These notes report only estimates from a machine-learned model of what the named methods would give, not calculations or measurements. Some random noise has been added.

For a system consisting of La(001) on Nb2C(01-11) (anti-CdI2 structure) with F at 6.6 atoms per nm² where the two meet (remark: not checked against measurements), the estimated r2SCAN relaxed work of separation (impurity left on the energetically preferred surface) is 1.7 J/m².
Going by estimated r2SCAN, the segregation energy per atom (most stable interface position minus a position inside the semiconductor) for the Mo interstitial at the TiGe2/Ge(111) interface (remark: an idealized interface) should be -2.8 eV.
The estimated r2SCAN+rVV10 number for the work of separation (relaxed separated slabs minus the joined interface, per unit area, with the impurity on its preferred side) of B-ended TiB2(0001) (aluminium diboride structure) coated with Ag(111), with 14.4 atoms of H per square nanometre at the boundary (remark: this method has passed no lab check, and failed one on pairs that react) is 0.6 J/m².
Method: estimated HSE06; property: binding energy (separated minus paired, all defects neutral); structure: a complex of Sb substituting for Si and C at an interstitial site at nearest-neighbour separation in SiGe (F-43m); value: 1.0 eV.
Using estimated HSE06, we find that the neutral-pair binding energy (positive when the pair is more stable than its separate neutral parts) for Si (Fd-3m) with a single Al atom replacing Si sitting right next to B substituting for Si is 0.3 eV.
For a system consisting of the F_O substitutional defect as a nearest neighbour of the Mn-on-In substitution in In2O3 (Ia-3), the estimated HSE06 binding energy (neutral pair relative to its separate neutral parts, positive if bound) is 0.0 eV.
This section concerns the O_i defect at the boundary between Si(001) and a film of NbRh3 (remark: an idealized interface), whose segregation energy per dopant atom in estimated r2SCAN is -0.97 eV.
The relaxed adhesion energy (work per area to split the interface, minimized over which surface keeps the impurity) that estimated r2SCAN+rVV10 assigns to Ce(111) on MoB(110) (α-MoB structure) with Al at an areal density of 4.0 nm^-2 trapped beneath the film (remark: this method has passed no lab check, and failed one on pairs that react) is 3.4 J/m2.
For a system consisting of the Ag(001)-on-scheelite-type HfGeO4(001) interface carrying Mg at a dose of 4.3e14 cm^-2 (remark: not checked against measurements), the estimated r2SCAN relaxed work of separation (impurity left on the energetically preferred surface) is about 1.1 J/m2.
Note on Ti at an interstitial site and a substitutional vanadium atom side by side in Ge (Fd-3m): binding energy (separated minus paired, all defects neutral) with estimated HSE06 is about 1.9 eV.
The estimated HSE06 value of the sequential binding energy (energy with which the preformed neutral cluster holds one further neutral interstitial) for an interstitial F atom trapped by a single Te3V defect in germanium is 1.90 eV.
If you need the interfacial work of separation for Cu(111) on Ta-ended Ta2N(0001) (ε-Fe2N structure) with F at a coverage of 0.15 ML trapped beneath the film (remark: not checked against measurements), estimated r2SCAN gives 2.4 J/m².
The table lists the estimated r2SCAN film-substrate work of separation (including relaxation, with the impurity remaining on the surface where it is more stable) for Re(0001) on tungsten carbide-type MoC(10-10) with N at 0.83 monolayer coverage where the two meet (remark: not checked against measurements) as 2.1 J/m2.
